Neural-network predictions for possibly hypothetical materials (not first-principles results):

Crystal & Space group & System & Theory & Remark & Result \\
\hline
scheelite-type BaWO$_4$(101) with a Cd(0001) overlayer & - & - & ML-r2SCAN+rVV10 & this method failed a lab check & reversible work per unit area to separate the interface into two free surfaces 0.4 J m⁻² \\
non-crystalline silicon titanium oxynitride (Ti/(Si+Ti) = 0.28, N/(N+O) = 0.54) & - & - & ML-r2SCAN+rVV10 & a learned potential made the glass & elastic modulus (E) 153 GPa \\
hexagonal MgTe(11$\bar{2}$0)/orthorhombic Ge$_2$ON$_2$(110) stack & - & - & ML-r2SCAN+rVV10 with HSE06 band edges & - & VBM of MgTe relative to Ge$_2$ON$_2$ 2.0 eV \\
non-crystalline Sn$_{0.53}$Ge$_{0.47}$ & - & - & ML-r2SCAN+rVV10 & a learned potential made the glass & gravimetric density 6.0 g/cc \\
1L-BiOCl in contact with graphite & - & - & ML-r2SCAN+rVV10 & - & rigid work of separation 0.2 J m⁻² \\
Ca$_5$H$_8$Cl$_{12}$O$_5$ & #2 & - & ML-r2SCAN+rVV10 & - & electron band mass 1.3 m_e \\
IrCu$_8$ & #139 & - & ML-r2SCAN & - & electrical resistivity at 300 K 6 μΩ cm \\
Co$_7$Ge$_2$ & #63 & - & ML-r2SCAN & - & mean linear CTE at 300 K 14 ppm/K \\
amorphous Si60In40 oxynitride with 36% N & - & - & ML-r2SCAN & a learned potential made the glass & dielectric constant κ (static) 11 \\
a-SiO$_2$/a-HfO$_2$ heterostructure with a ternary oxide interlayer of 75 cation% Sc and 25 cation% Eu & - & - & ML-r2SCAN & a learned potential made the glass; this method failed a lab check; the HfO2 is largely crystalline & threshold voltage shift ΔV$_{th}$ -0.19 V \\
Zr$_6$BAs$_3$ & #11 & (111) surface plane & ML-RPBE & - & DFT-RPBE adsorption energy E$_{ads}$ of O -3.0 eV \\
MgTe/Zn$_{0.3125}$Cd$_{0.1875}$Mg$_{0.5}$Te heterojunction, (110) orientation, at the in-plane lattice constant of ZnTe & - & - & ML-HSE06 with spin–orbit coupling & this method failed a lab check & VBM of MgTe relative to Zn$_{0.3125}$Cd$_{0.1875}$Mg$_{0.5}$Te -0.4 eV \\
Ba$_2$RaCa$_3$Sb$_6$O$_{21}$ & #38 & - & ML-r2SCAN & - & static k value 14 \\
a-Hf$_{0.61}$Ge$_{0.08}$As$_{0.31}$ & - & - & ML-r2SCAN+rVV10 & a learned potential made the glass & formation energy -0.7 eV per atom \\
K$_3$Ta$_3$O$_6$(BO$_3$)$_2$ & #189 & - & ML-r2SCANh & - & static k value 39 \\
a-Ga$_{0.35}$Zr$_{0.3}$Ge$_{0.35}$ & - & - & ML-r2SCAN & a learned potential made the glass & dielectric constant κ (static) 19 \\